- Cd2GeAs4 [Pnma], (101) surface, from the bulk band edges: ML-r2SCAN+rVV10 IP 4.52 eV
- InCa$_{2}$ [Pnma, orthorhombic]: ML-DFT (r2SCAN) E$_{f}$ -0.46 eV atom⁻¹
- Ti$_{3}$Sb/Ge(110) Schottky junction: ML-DFT (r2SCAN) specific interfacial energy 0.00 J m-2
- 1L WSe$_{2}$ supported on Ni(111): ML-r2SCAN+rVV10 with HSE06 band edges (remark: this method failed a lab check) n-type barrier height 0.83 eV
- 1L TiS$_{3}$ supported on Ti$_{2}$CCl$_{2}$: ML-r2SCAN+rVV10 unrelaxed work of separation W$_{sep}$ 0.28 J m-2
- BeCdTe$_{2}$ [Cm, monoclinic]: ML-r2SCAN+rVV10 hole effective mass 0.47 m_e
- HgCuAgGeS$_{4}$ [I$\bar{4}$, tetragonal], lanthanum substitutional on mercury (La$_\text{Hg}$): ML-r2SCAN with HSE06 band edges (remark: further charges may be stable) (1+/0) thermodynamic transition level above the valence band edge 1.01 eV
- AgNaS [P4/nmm, tetragonal]: ML-DFT (r2SCAN) predicted bandgap 0.94 eV